Estimates, from a fitted model

# ML-estimated volume per atom [Å^3]; ML-estimated characteristic Debye temperature [K]; ML-estimated bulk modulus [gigapascals]; ML-estimated enthalpy of formation [eV/atom]
GaNiS2O8, 11.23 504 74 -1.65
Mg3Na2O9Sb2, 11.37 546 111 -2.32
CCaF3, 13.55 373 46.8 -2.92
AlMgS4Tm, 21.7 331 66 -1.81
AgF4H4O2Rb, 12.57 219 20.4 -1.47
B6Co21Mo2, 9.95 467 244 -0.18
cubic Ba2O6SeSr (space group Fm-3m), 14.91 387 114 -2.47
F5H4MnO2Sn, 11.23 316 39.1 -1.97
Al10Sr, 19.29 408 66 -0.13
Cd2Hf10N2O3Se2, 15.86 275 170 -1.64
Cs2RbS4V, 33.8 152 17.4 -1.33
Er2S7Zr2, 21.5 311 80 -2.04
triclinic C3Cr3N3Na4O10Se4 (space group P-1), 16.56 288 29.2 -1.27
AlCuS4Zn2, 19.08 360 86 -1.05
BCu2F3O3Pd, 11.66 331 65 -1.67
Nd2O3Sb2V2, 17.51 281 96 -2.18
Br13O2, 31.8 111 8.2 -0.14
Mn2ZnH8O12, 10.00 355 27.7 -1.09
H2La2O17Se4V2, 13.44 320 55 -1.92
Al2Fe3Ge3O12, 10.03 606 177 -2.23
B8Ca11Ti3, 23.5 353 42.2 -0.34
CsHgZr3O3N3, 16.14 303 95 -2.07
Sr2EuMg3Pb2O8, 14.24 378 104 -2.63
F19Fe4GaNa2Rb3, 14.64 335 42.3 -2.82